# A fitted model's guesses for real and hypothetical materials (not calculations)

Be2Ga2O5(100) surface (space group Pna2_1, No. 33), from the bulk band edges | ML-r2SCAN | ionization energy: 7.25 eV
Ba3Ta2S8(10-17) surface (space group R-3m, No. 166), from the bulk band edges | ML-HSE06 | ionization energy: 5.99 eV
alpha-Gd2NCl3(100) surface, from the bulk band edges | ML-HSE06 | ionization energy: 7.56 eV
BaSO4(100) surface (space group Pbcm, No. 57), from the bulk band edges | ML-HSE06 | ionization energy: 7.34 eV
Ba3B2N4(013) surface (space group P2_12_12_1, No. 19), from the bulk band edges | ML-r2SCAN | ionization energy: 2.98 eV
Sr3NF3(10-11) surface (space group P-62m, No. 189), from the bulk band edges | ML-r2SCAN | ionization energy: 2.59 eV
Y4Zr3O12(001) surface (space group P-1, No. 2), from the bulk band edges | ML-HSE06 | ionization energy: 7.78 eV
Fe2(SeO3)3(10-10) surface (space group P6_3/m, No. 176), from the bulk band edges | ML-r2SCAN | ionization energy: 7.69 eV
K2TiO3(101) surface (space group C2/c, No. 15), from the bulk band edges | ML-HSE06 | ionization energy: 5.72 eV
TlSnBr2F (space group P21/m), (100) surface, from the bulk band edges | ML-r2SCAN | ionization energy: 5.98 eV
LiScSe2(10-14) surface (space group R-3m, No. 166), from the bulk band edges | ML-r2SCAN | ionization energy: 5.32 eV
Sr4Nb2CdN2O7 (space group P213), (110) surface, from the bulk band edges | ML-r2SCAN | ionization energy: 4.50 eV
Zn2Zr3O8 (space group C2/m), (111) surface, from the bulk band edges | ML-HSE06 | ionization energy: 7.76 eV
AgSbF6 (space group P42/mcm), (102) surface, from the bulk band edges | ML-HSE06 | ionization energy: 9.31 eV
zircon-type NdVO4(110) surface, from the bulk band edges | ML-r2SCAN (remark: 4f levels left out) | ionization energy: 7.93 eV
RbGd2CuS4(100) surface (space group Cmcm, No. 63), from the bulk band edges | ML-r2SCAN | ionization energy: 4.30 eV
BaZnSnSe4(010) surface (space group Cc, No. 9), from the bulk band edges | ML-r2SCAN+rVV10 | ionization energy: 5.78 eV
Rb2ZnGeSe4 (space group I-42m), (110) surface, from the bulk band edges | ML-r2SCAN+rVV10 | ionization energy: 3.38 eV
NaTlGe2O6(110) surface (space group C2/c, No. 15), from the bulk band edges | ML-HSE06 | ionization energy: 8.23 eV
Mn5O6 (space group Pmn21), (210) surface, from the bulk band edges | ML-r2SCAN | ionization energy: 4.34 eV
RbSnBi (space group Pnma), (010) surface, from the bulk band edges | ML-r2SCAN+rVV10 | ionization energy: 3.65 eV
CdSb2Se2S2(230) surface (space group Pnma, No. 62), from the bulk band edges | ML-r2SCAN+rVV10 | ionization energy: 5.70 eV
AgFeGeO4(102) surface (space group I-4, No. 82), from the bulk band edges | ML-HSE06 | ionization energy: 7.72 eV
RbCrP2O7(001) surface (space group P2_1/c, No. 14), from the bulk band edges | ML-r2SCAN+U | ionization energy: 7.17 eV